Estimated by a model fitted to DFT

surrogate r²SCAN+rVV10 run on Pm-3m VRh3(110) on F-43m CuCl(110) (remark: this method failed a lab check: work of separation) finished: work of separation = 2.5 J/m²
surrogate r²SCAN+rVV10 run on orthorhombic PtGe2(010) on tetragonal Mn2Au(110) finished: work of separation = 2.2 J/m²
surrogate r²SCAN+rVV10 run on η′-Cu6Sn5(100) on rock-salt KI(110) (remark: this method failed a lab check: work of separation) finished: work of separation = 0.5 J/m²
surrogate r²SCAN+rVV10 run on NaTl-type LiGa(111) on fluorite-type NiSi2(111) finished: work of separation = 1.5 J/m²
surrogate r²SCAN+rVV10 run on trigonal La2O2S(01-11) on rhombohedral RbTbSe2(10-11) finished: work of separation = 0.8 J/m²
surrogate r²SCAN+rVV10 run on CsCl-type YbIn(110) on cubic LaSn3(100) finished: work of separation = 1.6 J/m²
surrogate r²SCAN+rVV10 run on monoclinic TaAs2(20-1) on tetragonal Sr4As2O(001) (remark: this method failed a lab check: work of separation) finished: work of separation = 1 J/m²
surrogate r²SCAN+rVV10 run on tetragonal Zr2Ni(110) on cubic SnTe(100) (remark: this method failed a lab check: work of separation) finished: work of separation = 2.6 J/m²
surrogate r²SCAN+rVV10 run on bcc V(100) on orthorhombic Hf3AlN(021) finished: work of separation = 4.1 J/m²
surrogate r²SCAN+rVV10 run on rhombohedral InSe(0001) on trigonal InSiTe3(0001) finished: work of separation = 0.3 J/m²
surrogate r²SCAN+rVV10 run on Cmcm ZrGe2(010) on Pm-3m PbTiO3(100) (remark: this method failed a lab check: work of separation) finished: work of separation = 2.6 J/m²
surrogate r²SCAN+rVV10 run on TiSi2(001) (Fddd) on fcc Cu(100) finished: work of separation = 3.1 J/m²
surrogate r²SCAN+rVV10 run on B2 VTc(111) on fluorite-type NiSi2(111) finished: work of separation = 4.3 J/m²
surrogate r²SCAN+rVV10 run on Ca(111) on BaO(001) (rock salt structure) (remark: this method failed a lab check: a work of adhesion's change between two substrates) finished: work of separation = 0.6 J/m²
surrogate r²SCAN+rVV10 run on cuprite Cu2O(111) on wurtz-stannite Cu2CdSiS4(110) finished: work of separation = 0.9 J/m²
surrogate r²SCAN+rVV10 run on V(110) on MgTiO3(10−14) (ilmenite structure) (remark: this method failed a lab check: a work of adhesion's change between two substrates) finished: work of separation = 2.2 J/m²
surrogate r²SCAN+rVV10 run on CsCl-type ThTe(110) on rhombohedral LaCuO3(10-14) finished: work of separation = 5.9 J/m²
surrogate r²SCAN+rVV10 run on bcc K(100) on tetragonal Pd4S(001) finished: work of separation = 1.7 J/m²
surrogate r²SCAN+rVV10 run on hexagonal PtSn(10-10) on orthorhombic BaCu2Se2(100) (remark: this method failed a lab check: work of separation) finished: work of separation = 1.5 J/m²
surrogate r²SCAN+rVV10 run on Fm-3m LaS(100) on Fd-3m LiGa(100) finished: work of separation = 1.4 J/m²
surrogate r²SCAN+rVV10 run on MoSi2-type TaNi2(110) on bcc K(111) finished: work of separation = 1.1 J/m²
surrogate r²SCAN+rVV10 run on cubic YSb(100) on hexagonal Dy(10-10) finished: work of separation = 1.5 J/m²
surrogate r²SCAN+rVV10 run on monoclinic Zn2V2O7(111) on orthorhombic Sb2S3(101) finished: work of separation = 0.4 J/m²
surrogate r²SCAN+rVV10 run on Fm-3m ZrO2(111) on R-3m SmSI(0001) finished: work of separation = 0.2 J/m²
surrogate r²SCAN+rVV10 run on CsCl-type PrHg(100) on tetragonal CuInS2(101) (remark: this method failed a lab check: work of separation) finished: work of separation = 2.6 J/m²
surrogate r²SCAN+rVV10 run on fcc Al(111) on CaCu5-type YCo5(0001) finished: work of separation = 4.7 J/m²
surrogate r²SCAN+rVV10 run on orthorhombic BaPd(010) on orthorhombic FeAl3Si2(110) finished: work of separation = 1.6 J/m²
surrogate r²SCAN+rVV10 run on hexagonal Co(10-10) on CsCl-type ThTe(111) finished: work of separation = 3 J/m²
surrogate r²SCAN+rVV10 run on Ba(110) on Ta-ended Ta2B(001) (CuAl2 structure) (remark: this method has passed no lab check, and failed one on pairs that react) finished: work of separation = 1.9 J/m²
surrogate r²SCAN+rVV10 run on hexagonal TiSe(10-10) on orthorhombic CsS(011) (remark: this method failed a lab check: work of separation) finished: work of separation = 0.2 J/m²
surrogate r²SCAN+rVV10 run on Pm-3m MgPd(100) on F-43m BeS(100) (remark: this method failed a lab check: work of separation) finished: work of separation = 1.5 J/m²
surrogate r²SCAN+rVV10 run on cubic Nb3Ge(111) on CsCl-type LiTl(111) finished: work of separation = 2.1 J/m²